β-Ga<sub>2</sub>O<sub>3</sub>/β-AlIn<sub>0.25</sub>Ga<sub>0.75</sub>O<sub>3</sub> heterojunction grown on β-Al<sub>1.25</sub>Ga<sub>0.75</sub>O<sub>3</sub>(010) by an ML model of a dielectric-dependent hybrid + SOC (remark: this method failed a lab check) -> barrier height for electrons going from β-Ga<sub>2</sub>O<sub>3</sub> to β-AlIn<sub>0.25</sub>Ga<sub>0.75</sub>O<sub>3</sub> 0.6 eV
Sr<sub>0.5</sub>Pb<sub>0.5</sub>SnO<sub>3</sub>/Ba<sub>0.5</sub>Pb<sub>0.5</sub>SnO<sub>3</sub> heterojunction grown on LaScO<sub>3</sub>(001) by an ML model of a dielectric-dependent hybrid + SOC (remark: this method failed a lab check) -> barrier height for electrons going from Sr<sub>0.5</sub>Pb<sub>0.5</sub>SnO<sub>3</sub> to Ba<sub>0.5</sub>Pb<sub>0.5</sub>SnO<sub>3</sub> -0.6 eV